Estimates for ideal, clean interfaces

We ran ML-r2SCAN+rVV10 on Fm-3m PaN(100) on Fd-3m Bi2Ir2O7(100) and found that its work of separation (WoS) is 4.37 J/m².

When hexagonal MoC(11-20) covered by tetragonal VNi<sub>3</sub>(112) is calculated with ML-r2SCAN+rVV10, the work of separation (WoS) is 4.93 J/m².

When trigonal SiTe<sub>2</sub>(0001) covered by hexagonal NiSb(10-10) is calculated with ML-r2SCAN+rVV10, the work of separation (WoS) is 0.45 J/m².

We ran ML-r2SCAN+rVV10 on ε-TaN-type TaN(10−11) with a Ni(001) overlayer (remark: this method has passed no lab check, and failed one on pairs that react) and found that its interfacial cleavage energy is 3.81 J/m².

When hexagonal WC(10-10) covered by marcasite-type NiSb<sub>2</sub>(101) is calculated with ML-r2SCAN+rVV10, the work of separation (WoS) is 2.07 J/m².

When Pm-3m SrHg(111) on Fm-3m Ba2MgWO6(111) is calculated with ML-r2SCAN+rVV10 (remark: this method failed a lab check: work of separation), the work of separation (WoS) is 1.8 J/m².

We ran ML-r2SCAN+rVV10 on cubic KBr(100) covered by cubic LaNi<sub>2</sub>(100) (remark: this method failed a lab check: work of separation) and found that its work of separation (WoS) is 0.29 J/m².

When cubic GaSb(100) covered by orthorhombic V<sub>3</sub>B<sub>4</sub>(001) is calculated with ML-r2SCAN+rVV10 (remark: this method failed a lab check: work of separation), the work of separation (WoS) is 2.84 J/m².

We ran ML-r2SCAN+rVV10 on tetragonal Ga<sub>2</sub>AsP(112) [zincblende (110)] covered by 413 MAX phase AlTi<sub>4</sub>N<sub>3</sub>(0001) (remark: this method failed a lab check: work of separation) and found that its work of separation (WoS) is 3.15 J/m².

We ran ML-r2SCAN+rVV10 on cubic Laves phase YPt<sub>2</sub>(100) covered by rhombohedral LaCuO<sub>3</sub>(01-12) and found that its work of separation (WoS) is 5.35 J/m².

When monoclinic Sc<sub>2</sub>Si<sub>2</sub>O<sub>7</sub>(110) covered by cubic C(111) is calculated with ML-r2SCAN+rVV10, the work of separation (WoS) is 2.28 J/m².

When P63/mcm Zr5Ge3(10-10) on Im-3m W(100) is calculated with ML-r2SCAN+rVV10, the work of separation (WoS) is 4.93 J/m².

When cubic YMg(100) covered by α-Pt<sub>2</sub>Si(100) is calculated with ML-r2SCAN+rVV10, the work of separation (WoS) is 3.78 J/m².

When tetragonal WSi<sub>2</sub>(101) covered by hexagonal SrAg<sub>5</sub>(10-10) is calculated with ML-r2SCAN+rVV10, the work of separation (WoS) is 1.95 J/m².

We ran ML-r2SCAN+rVV10 on antifluorite Na<sub>2</sub>Te(111) covered by cubic ScB<sub>12</sub>(111) (remark: this method failed a lab check: work of separation) and found that its work of separation (WoS) is 0.61 J/m².

When VB(111) with a Ni(111) overlayer is calculated with ML-r2SCAN+rVV10 (remark: this method has passed no lab check, and failed one on pairs that react), the interfacial cleavage energy is 5 J/m².